Estimated by a model fitted to DFT

compound  theory  remark  work of separation [J/m²]
cubic ScPt (110)/orthorhombic Ba2ZnAs2 (010) interface  estimated r²SCAN+rVV10  this method failed a lab check: work of separation  0.94
P63/mmc Co(0001) on P63/mmc AuSn(0001)  estimated r²SCAN+rVV10  -  2.52